Throughout this document, values are a machine-learned model's estimates of what the named functional would produce, not calculations or measurements. Some random noise has been added.

Question: For a single Nb interstitial as a nearest neighbour of the Fe_Si substitutional defect in SiGe, ordered as zinc blende (the real alloy is random), what is the pair stabilization energy (energy saved by combining two neutral defects into a neutral complex) in surrogate HSE06? Answer: 2.3 eV.
The surrogate HSE06 number for the defect-pair binding energy of an extra Hf atom between lattice sites directly beside one Nb atom in an interstitial position in Si (remark: all defects neutral) is 1.4 eV.
Surrogate HSE06 | B at a site normally held by Si immediately neighbouring Fe substituting for Ge in SiGe (F-43m) | binding energy (cost of moving the two defects far apart, all species neutral) | 0.31 eV
For a system consisting of the 1NN complex of Ru at an interstitial site with the B_Si substitutional defect in Si (remark: all defects neutral), the surrogate HSE06 defect-pair binding energy is about 1.0 eV.
Surrogate HSE06 neutral-state binding energy for the nearest-neighbour pair of the Co interstitial and Ag on a host lattice site in silicon: about 1.32 eV.
System: an extra Ni atom between lattice sites and Ba occupying one Si site in adjacent positions in the Si lattice; functional: surrogate HSE06; association energy (energy released on pairing, with all species neutral): 1.9 eV.
The surrogate HSE06 result for the defect-pair binding energy of SiGe, ordered as zinc blende (the real alloy is random) containing an extra S atom between lattice sites and Be at a site normally held by Si as nearest neighbours (remark: all defects neutral) is about 1.6 eV.
Within the surrogate HSE06 approximation, the neutral-state binding energy for one Ta atom in place of a host Ge atom next to an extra Pt atom between lattice sites in SiGe (F-43m) takes the value about 2.4 eV.
The surrogate HSE06 number for the binding energy (separated minus paired, all defects neutral) of substitutional Sr with the Au interstitial as its nearest neighbour in Ge (Fd-3m) is 2.15 eV.
